Machine-learning estimates (not simulated directly)

compound	symmetry	theory	modulus of rigidity (G) [GPa]
Mg3NiF12	Cccm, no. 66	ML-r²SCAN	34
Ca2Cu2In	P4/mmm	ML-r²SCAN	25
SeBeP	P2/m, no. 10	ML-r²SCAN	39
Sr5Zr4Ag4	I4/m, no. 87	ML-r²SCAN	15